CuAu(101)/MoB(110) was studied in ML-r²SCAN+rVV10 (remark: this method failed a lab check), where its work of separation equals 2.9 J/m².

Within ML-r2SCAN, BaPdTl in I4/mmm is found to have a plasma frequency of 3.5 eV.

Within ML-HSE06, La$_2$MoS$_6$ in R3 is found to have an electronic permittivity of 9.

Within ML-r2SCAN, cubic Sr$_2$ZnMoO$_6$ is found to have a static dielectric constant of 42.

the VN/Ge(001) metal-semiconductor junction was studied in ML-r²SCAN with HSE06 band edges (remark: this method failed a lab check), where its electron barrier equals 0.7 eV.

Within ML-r2SCAN, Br in Au at 500 K is found to have a free energy of segregation to grain boundaries of -0.6 eV.

CuMn5O12 in C2/m was studied in ML-HSE06, where its estimated band gap equals 1.9 eV.

BaSnO3/BaZr0.75Sn0.25O3 on SrZr0.75Sn0.25O3(001) was studied in an ML model of a dielectric-dependent hybrid + spin-orbit coupling (remark: this method failed a lab check), where its hole barrier from the first layer into the second equals -0.1 eV.

Ge$_3$Bi$_2$Sb$_6$ in R$\bar{3}$m was studied in ML-HSE06 with spin-orbit coupling, where its estimated band gap equals 0.0 eV.

The (31$\bar{1}$) facet of LaTiSbO$_6$ in P2/m was studied in ML-r2SCAN, where its ionization potential equals 6.9 eV.

a P$\bar{1}$ HfZrO$_4$(001) [baddeleyite (001)]/I4/mmm Ba$_2$PbO$_4$(110) stack was studied in ML-r²SCAN+rVV10 with HSE06 band edges, where its valence offset (film less substrate) equals -0.4 eV.

RbLa$_{15}$Ge$_6$Te$_{12}$ in P$\bar{3}$1m was studied in ML-r2SCAN, where its shear modulus equals 22 GPa.